Machine-learning estimates, not calculations

InGaZnO4 (space group P2/m, No. 10), complex of zinc-site iron and indium-site lanthanum, an ordered alloy / ML-HSE06 / binding energy (positive if they attract) (Fe_Zn(0) + La_In(0) → Fe_Zn–La_In(0)): 0.12 eV
4H-SiC (space group P63mc, No. 186), complex of carbon-site indium and an interstitial vanadium atom / ML-estimated HSE06 (remark: shallow levels aren't counted) / transition level above valence band (0/-1): 2.94 eV
bixbyite In2O3 (space group Ia-3, No. 206), complex of oxygen-site gallium and indium-site tungsten / ML-predicted HSE06 / binding energy (positive if they attract) (Fermi level at mid-gap): -0.8 eV
rock salt TiN, diffusion of the Al_{N}-v_{N} complex / ML-estimated r2SCAN / migration barrier: 3.92 eV
monoclinic ZrO2, complex of zirconium-site indium and an interstitial fluorine atom / ML-HSE06 / binding energy (positive if they attract) (between neutral defects): 1.46 eV
hexagonal La2O3 (space group P-3m1, No. 164), complex of lanthanum-site carbon and lanthanum-site zinc / ML-predicted HSE06 (remark: shallow levels aren't counted) / transition level above valence band (0/-2): 4.11 eV
polar orthorhombic HfO2 (space group Pca21, No. 29), complex of an interstitial sodium atom and an interstitial nickel atom / ML-HSE06 / binding energy (positive if they attract) (Na_i(-1) + Ni_i(-2) → Na_i–Ni_i(-3)): 0.42 eV
wurtzite AlN, complex of aluminum-site phosphorus and aluminum-site rhenium / estimated HSE06 (remark: shallow levels aren't counted) / transition level above valence band (+2/+1): 3.41 eV
sapphire (Al2O3), complex of aluminum-site niobium and aluminum-site niobium / ML-HSE06 / binding energy (positive if they attract) (between neutral defects): 1.16 eV
diamond cubic Si (space group Fd-3m, No. 227), complex of substitutional sulfur and an interstitial copper atom / ML-HSE06 (remark: shallow levels aren't counted) / transition level above valence band (+1/0): 0.83 eV
cubic Sc2O3, complex of scandium-site carbon and an interstitial chromium atom / surrogate HSE06 (remark: shallow levels aren't counted) / transition level above valence band (+1/0): 3.74 eV
alpha-quartz SiO2 (space group P3221, No. 154), complex of silicon-site potassium and oxygen-site sulfur / ML-estimated HSE06 / binding energy (positive if they attract) (K_Si(+1) + S_O(+1) → K_Si–S_O(+2)): 5.83 eV
zinc blende GaSb, complex of gallium-site lithium and gallium-site tantalum / estimated HSE06 / binding energy (positive if they attract) (Fermi level at the valence band's top): 0.14 eV
B4 ZnO, complex of zinc-site gallium and zinc-site titanium / ML-predicted HSE06 / binding energy (positive if they attract) (between neutral defects): -0.51 eV
cubic GaAs, complex of gallium-site hafnium and an interstitial chlorine atom / ML-HSE06 (remark: shallow levels aren't counted) / transition level above valence band (+2/0): 0.4 eV
sinoite (Si2N2O), complex of silicon-site manganese and an interstitial carbon atom / ML-estimated HSE06 / binding energy (positive if they attract) (Mn_Si(-1) + C_i(0) → Mn_Si–C_i(-1)): 1.42 eV
2H-WSe2, complex of tungsten-site rhenium and an interstitial lithium atom / surrogate HSE06 / binding energy (positive if they attract) (Re_W(+1) + Li_i(+1) → Re_W–Li_i(+2)): -0.53 eV
bixbyite Y2O3, arsenic hopping between interstitial positions, q=+5 / ML-r2SCAN / migration barrier: 2.19 eV
C (space group Fd-3m, No. 227), complex of an interstitial nitrogen atom and an interstitial vanadium atom / ML-HSE06 / binding energy (positive if they attract) (Fermi level at the valence band's top): 1.37 eV
rhombohedral LaAlO3 (space group R-3c), B on Al's site next to a vacancy of O / estimated HSE06 / binding energy (positive if they attract) (B_Al(0) + v_O(+1) → B_Al–v_O(+1)): 0.53 eV
wurtzite BeO (space group P63mc, No. 186), complex of oxygen-site chlorine and oxygen-site silicon / estimated HSE06 (remark: shallow levels aren't counted) / transition level above valence band (0/-1): 4.56 eV
rutile TiO2, ruthenium hopping between interstitial positions, q=+3 / surrogate r2SCAN / migration barrier: 1.96 eV
orthorhombic NiSi, diffusion of the In_{Si}-v_{Si} complex / ML-r2SCAN / migration barrier: 1.96 eV
2H-WS2, complex of tungsten-site nickel and sulfur-site selenium / estimated HSE06 (remark: shallow levels aren't counted) / transition level above valence band (-1/-2): 1.13 eV